## In0.25Ga0.75As0.1875Sb0.8125/In0.25Al0.75As0.3125Sb0.6875 on InP0.5625Sb0.4375(001)
ML-HSE06 with spin–orbit coupling results
remark: this method failed a lab check
hole barrier from the first layer into the second: 0.39 eV

## In0.0625Al0.9375As0.3125Sb0.6875/Zn0.125Mg0.875S0.0625Se0.9375 heterojunction grown on InP(001)
ML-HSE06 with spin–orbit coupling results
remark: this method failed a lab check
hole barrier from the first layer into the second: 2.13 eV

## Zn0.125Mg0.875S0.75Te0.25/Zn0.9375Mg0.0625Se0.1875Te0.8125 heterojunction grown on GaSb(001)
ML-HSE06 with spin–orbit coupling results
remark: this method failed a lab check
hole barrier from the first layer into the second: -0.92 eV

## MgS/Si0.0625Ge0.9375 on Ge(001)
ML-HSE06 with spin–orbit coupling results
remark: this method failed a lab check
hole barrier from the first layer into the second: -2.47 eV

## In0.1875Ga0.8125P/In0.1875Al0.3125Ga0.5As on GaAs(001)
ML-HSE06 with spin–orbit coupling results
remark: this method failed a lab check
hole barrier from the first layer into the second: -0.27 eV

## In0.375Ga0.625As0.5P0.5/CdS heterojunction grown on InP(001)
ML-HSE06 with spin–orbit coupling results
remark: this method failed a lab check
hole barrier from the first layer into the second: 1.25 eV

## In0.3125Ga0.6875P0.5625Sb0.4375/Ga0.4375In0.5625As heterojunction grown on InP(001)
ML-HSE06 with spin–orbit coupling results
remark: this method failed a lab check
hole barrier from the first layer into the second: 0.22 eV

## GaAs/Hg0.3125Zn0.6875S0.6875Se0.3125 heterojunction grown on ZnSe(110)
ML-HSE06 with spin–orbit coupling results
remark: this method failed a lab check
hole barrier from the first layer into the second: 0.96 eV

## Al0.0625In0.9375P/GaP0.125As0.875 heterojunction grown on InP(001)
ML-HSE06 with spin–orbit coupling results
remark: this method failed a lab check
hole barrier from the first layer into the second: -0.60 eV

## AlSb0.9375As0.0625/CdSe heterojunction grown on Al0.0625Ga0.9375Sb(001)
ML-HSE06 with spin–orbit coupling results
remark: this method failed a lab check
hole barrier from the first layer into the second: 1.11 eV

## Hg0.5625Cd0.4375S0.125Se0.875/InP0.9375As0.0625 heterojunction grown on InP(110)
ML-HSE06 with spin–orbit coupling results
remark: this method failed a lab check
hole barrier from the first layer into the second: 0.14 eV

## Ga0.125In0.875P/Ga0.5625Al0.4375As heterojunction grown on InP(001)
ML-HSE06 with spin–orbit coupling results
remark: this method failed a lab check
hole barrier from the first layer into the second: -0.34 eV

## Ga0.5625In0.4375P/In0.8125Al0.1875As0.6875P0.3125 heterojunction grown on Al0.25Ga0.75As(001)
ML-HSE06 with spin–orbit coupling results
remark: this method failed a lab check
hole barrier from the first layer into the second: -0.48 eV

## Al0.5Ga0.5As0.25Sb0.75/Ga0.875Al0.125Sb heterojunction grown on InP(110)
ML-HSE06 with spin–orbit coupling results
remark: this method failed a lab check
hole barrier from the first layer into the second: -0.38 eV

## In0.6875Ga0.3125As0.75P0.25/Mg0.8125Zn0.1875Se heterojunction grown on In0.9375Ga0.0625P(110)
ML-HSE06 with spin–orbit coupling results
remark: this method failed a lab check
hole barrier from the first layer into the second: 1.65 eV

## GaP0.3125As0.6875/Ga0.625In0.375P heterojunction grown on AlAs0.9375P0.0625(001)
ML-HSE06 with spin–orbit coupling results
remark: this method failed a lab check
hole barrier from the first layer into the second: 0.34 eV